Approximate values: calculated results with some random noise added.

This section concerns the Y–Y complex (Y_Hf–Y_Hf) in hafnon (hafnium orthosilicate), whose transition level above valence band (-1/-2) in approximate HSE is 1.0 eV.
Question: For N on O's site next to a vacancy of O in α-Al2O3 (R-3c), what is the transition level below conduction band (+4/+3) in approximate HSE? Answer: 7.16 eV.
If you need the migration barrier (in all three dimensions) for V_Te-mediated P_Te diffusion in zinc-blende cadmium telluride (+1 charge state), approximate r²SCAN gives 1.39 eV.
Note that the approximate r²SCAN migration barrier (in all three dimensions) for N_i diffusion in anatase titania (+3 charge state) is about 1.26 eV.
Modelling the Hf–O complex (Hf_Al–O_i) in α-aluminum oxide (R-3c) with approximate HSE, one finds that the transition level below conduction band (+1/-1) is 5.0 eV.
For a system consisting of B on Al's site next to Li on Al's site in wurtzite AlN (P63mc), the approximate PBE0 binding energy (positive if they attract) (B_Al(0) + Li_Al(-2) → B_Al–Li_Al(-2)) is 0.04 eV.
We report the approximate HSE transition level above valence band (+4/+2) for the O–vacancy complex (O_C–V_C) in 4H-silicon carbide as 0.51 eV.
System: ZrSe2 on WTe2 (remark: unreliable, as it has next to no gap); functional: approximate r2SCAN+rVV10 with HSE06 band edges; electron barrier from the lower sheet into the upper: about -1.34 eV.
For the hole barrier of a crystalline RuW gate on a-HfSiO4 (remark: a learned potential made the glass; doubtful), approximate r2SCAN with HSE06 band edges yields about 4.1 eV.
For a system consisting of PdCoO2 (0001)/ruthenium monosilicide (100) (remark: this method failed a lab check: a barrier's change between two metals on one substrate), the approximate r2SCAN+rVV10 with HSE06 band edges hole barrier is 0.5 eV.
Method: approximate HSE06 (Ansatz, unrelaxed, spin orbit: False); property: shift of the electron barrier; structure: an atom of antimony inserted among 4 Ti and 5 Si neighbours in a void of the amorphous Ti0.50Si0.50 contact film on Si (sample no. 23, site no. 1); value: 0.0 eV.
If you need the unrelaxed work of separation for a Ti3W gate on a-HfO2 (remark: a learned potential made the glass), approximate r²SCAN gives 4.02 J/m².
With exchange and correlation described by approximate r²SCAN, the free energy of segregation to grain boundaries for rhodium in gold at 550 K is about -0.16 eV.
[approximate HSE] The transition level above valence band (+4/+2) for the F–N complex (F_C–N_C) in 4H-silicon carbide (remark: F_C–N_C(+4) may not be converged) is about 1.20 eV.
The predicted top of the highest hop in which the guest moves for In migration by the vacancy mechanism in Ta (Im-3m, bcc, on Ta's site, paired with a vacancy of Ta), using approximate r²SCAN, is about 1.0 eV.
